amorphous Se73Sc24Ti3 oxynitride with 30% N was studied in an ML model of a learned potential, where its density ρ equals 3.93 g/cm^3.
Within ML-r2SCAN with hybrid band edges, GaN with an amorphous ErTaO4 overlayer (remark: a learned potential made the glass; this method failed a lab check; 4f levels left out) is found to have a conduction-band edge of ErTaO4 above that of GaN of 1.60 eV.
Within ML-DFT-HSE06, P on Al's site in Al5TcP3Se4S in Pmm2 (remark: further charges may be stable) is found to have a (0/1+) CTL above the VBM of 0.79 eV.
Within ML-DFT-r2SCAN, amorphous SiO2/HfO2 with a mixed-oxide dipole layer (75% Al, 25% Pb) (remark: a learned potential made the glass; this method failed a lab check; the HfO2 is largely crystalline) is found to have a gate threshold voltage shift of -0.209 V.
Within ML-r2SCAN+rVV10 with HSE06 band edges, the tetragonal CuInS2(103)/stannite-type Ag2ZnSnS4(001) heterojunction is found to have a valence-band edge of CuInS2 above that of Ag2ZnSnS4 of 0.27 eV.
Within ML-r2SCAN+rVV10, a neutral Ca monovacancy in CaCuPt in F-43m, cubic (Ca-rich) is found to have an energy of formation of 2.07 eV.
TiV2Al in I4/mmm, tetragonal was studied in ML-DFT-r2SCAN, where its ωp equals 2.46 eV.
Within ML-DFT-HSE06, Sr4Sn3VO12(001) in Fmmm, orthorhombic (from the bulk band edges) is found to have a VBM depth below vacuum of 5.28 eV.
Within ML-DFT-HSE06, Cr6In2Ag6P3S20 in P63/m, hexagonal is found to have an enthalpy of formation of -0.57 eV/atom.
Se62As19Ge19 glass was studied in ML-r2SCAN+rVV10 (remark: a learned potential made the glass), where its energy of formation from the elements equals -0.13 eV/atom.
O vacancy in Ca3Al2Zr3O12 in Ia-3d was studied in ML-r2SCAN with HSE06 band edges (remark: further charges may be stable), where its acceptor ionization energy (1-/0) equals 5.49 eV.
Within ML-DFT-r2SCAN, Sc4In6Ga5Rh2 in R-3m, rhombohedral is found to have a G-modulus of 40.3 GPa.
Within ML-DFT-r2SCAN, Ca2PdSb6 in Amm2 is found to have an ωp of 4.25 eV.
Within ML-DFT-r2SCAN, Al2O3-doped SiO2 glass (2 mol% Al2O3) (remark: a learned potential made the glass) is found to have an estimated bandgap with tail states of 5.23 eV.
Within ML-DFT-r2SCAN, CeNi2Al5 in Immm, orthorhombic is found to have a G-modulus of 71 GPa.
O vacancy migration in Ba5SrO6 in C2/m, monoclinic (ion charge: -2, path: the easiest) was studied in ML-r2SCAN on a learned potential's paths, where its migration energy equals 0.85 eV.